Machine-learning estimates, not calculations

{"formula": "P42/mnm TaO2(100) on Fm-3m Ar(111)", "xc": "ML-r2SCAN+rVV10", "remark": "this method failed a lab check: work of separation", "interfacial work of separation [J/m²]": 0.16}
{"formula": "bcc Cs(110)/brownmillerite-type Ca2Al2O5(010) stack", "xc": "ML-r2SCAN+rVV10", "remark": "this method failed a lab check: work of separation", "interfacial work of separation [J/m²]": 0.57}